{"compound": "CaInF5", "space_group": "#15", "method": "ML-r2SCAN", "specific heat c_v at 298 K [kJ/(kg K)]": 0.603}
{"compound": "Ca2CoThO6", "space_group": "#14", "method": "ML-r2SCAN+U", "specific heat c_v at 298 K [kJ/(kg K)]": 0.435}
{"compound": "CaPtGe2", "space_group": "#63", "method": "ML-r2SCAN", "specific heat c_v at 298 K [kJ/(kg K)]": 0.251}
{"compound": "Ge2V2O7", "space_group": "#15", "method": "ML-r2SCAN", "specific heat c_v at 298 K [kJ/(kg K)]": 0.551}
{"compound": "Gd3Y3As2O9", "space_group": "#4", "method": "ML-r2SCAN", "specific heat c_v at 298 K [kJ/(kg K)]": 0.343}
{"compound": "Sc2ZrO5", "space_group": "Cc", "method": "ML-r2SCAN", "specific heat c_v at 298 K [kJ/(kg K)]": 0.585}
{"compound": "CaPdF4", "space_group": "I4/mcm", "method": "ML-r2SCAN", "specific heat c_v at 298 K [kJ/(kg K)]": 0.578}
{"compound": "Ag2MgGeTe4", "space_group": "#121", "method": "ML-r2SCAN+rVV10", "specific heat c_v at 298 K [kJ/(kg K)]": 0.233}
{"compound": "Lu2SiTe3O13", "space_group": "P-3", "method": "ML-r2SCAN+U", "specific heat c_v at 298 K [kJ/(kg K)]": 0.356}
{"compound": "GaSb24As7S48", "space_group": "#8", "method": "ML-r2SCAN+rVV10", "specific heat c_v at 298 K [kJ/(kg K)]": 0.363}
{"compound": "CuScCl4", "space_group": "#33", "method": "ML-r2SCAN+rVV10", "specific heat c_v at 298 K [kJ/(kg K)]": 0.563}
{"compound": "Al4Zn6Ge3Se12S6", "space_group": "#121", "method": "ML-r2SCAN", "specific heat c_v at 298 K [kJ/(kg K)]": 0.382}
{"compound": "Ca(VO)2(WO4)2", "space_group": "Fdd2", "method": "ML-r2SCAN+U", "specific heat c_v at 298 K [kJ/(kg K)]": 0.417}
{"compound": "KCrSnS4", "space_group": "Imma", "method": "ML-r2SCAN", "specific heat c_v at 298 K [kJ/(kg K)]": 0.470}
{"compound": "Sr2NiTeO6", "space_group": "#87", "method": "ML-r2SCAN+U", "specific heat c_v at 298 K [kJ/(kg K)]": 0.430}
{"compound": "Ba2Ga3Mo3Pd2", "space_group": "P63/m", "method": "ML-r2SCAN+rVV10", "specific heat c_v at 298 K [kJ/(kg K)]": 0.241}
{"compound": "LuInO3", "space_group": "#62", "method": "ML-r2SCAN", "specific heat c_v at 298 K [kJ/(kg K)]": 0.296}
{"compound": "TiY2", "space_group": "#191", "method": "ML-r2SCAN", "specific heat c_v at 298 K [kJ/(kg K)]": 0.322}
{"compound": "Li7Sr3Mg3O3F13", "space_group": "#129", "method": "ML-r2SCAN", "specific heat c_v at 298 K [kJ/(kg K)]": 0.855}
{"compound": "Sn7Si9", "space_group": "#6", "method": "ML-r2SCAN", "specific heat c_v at 298 K [kJ/(kg K)]": 0.328}
{"compound": "Nb4Ti4O11", "space_group": "P1", "method": "ML-r2SCAN+U", "specific heat c_v at 298 K [kJ/(kg K)]": 0.489}
{"compound": "HgAuSeF", "space_group": "Cmme", "method": "ML-r2SCAN", "specific heat c_v at 298 K [kJ/(kg K)]": 0.192}
{"compound": "Tl2VAgSbF10", "space_group": "#43", "method": "ML-r2SCAN", "specific heat c_v at 298 K [kJ/(kg K)]": 0.379}
{"compound": "Ag2PdCl6", "space_group": "#225", "method": "ML-r2SCAN+rVV10", "specific heat c_v at 298 K [kJ/(kg K)]": 0.397}
{"compound": "MgCuP", "space_group": "#62", "method": "ML-r2SCAN", "specific heat c_v at 298 K [kJ/(kg K)]": 0.570}
{"compound": "Zr4C7", "space_group": "#14", "method": "ML-r2SCAN", "specific heat c_v at 298 K [kJ/(kg K)]": 0.412}
{"compound": "Y2MgPd4Sb4", "space_group": "#121", "method": "ML-r2SCAN", "specific heat c_v at 298 K [kJ/(kg K)]": 0.238}
{"compound": "K3Sr2LiTa4O14", "space_group": "#123", "method": "ML-r2SCAN", "specific heat c_v at 298 K [kJ/(kg K)]": 0.384}
{"compound": "ScSb2", "space_group": "#140", "method": "ML-r2SCAN", "specific heat c_v at 298 K [kJ/(kg K)]": 0.251}
{"compound": "Li3AlAs2", "space_group": "#206", "method": "ML-r2SCAN", "specific heat c_v at 298 K [kJ/(kg K)]": 0.668}
{"compound": "YCuAs2", "space_group": "#129", "method": "ML-r2SCAN", "specific heat c_v at 298 K [kJ/(kg K)]": 0.317}
{"compound": "YPd2Ru", "space_group": "Fm-3m", "method": "ML-r2SCAN", "specific heat c_v at 298 K [kJ/(kg K)]": 0.241}